Approximate values from a learned model for real and hypothetical materials (not simulated directly)

| Crystal | Space group | Case | Theory | Work function φ [eV] |
|---|---|---|---|---|
| thorium nickel silicide (ThNiSi3) | Cmmm | (1 1 1) slab | ML-PBEsol | 3.86 |
| ordered AuGa0.5In0.5(1 1 1) | Fm-3m | - | ML-r²SCAN | 4.43 |
| titanium oxide (Ti4O5) | I4_1/amd | (1 1 0) slab | ML-r²SCAN | 2.38 |
| intermetallic YPd3Au2(1 1 1) | Cmmm | - | ML-r²SCAN | 4.30 |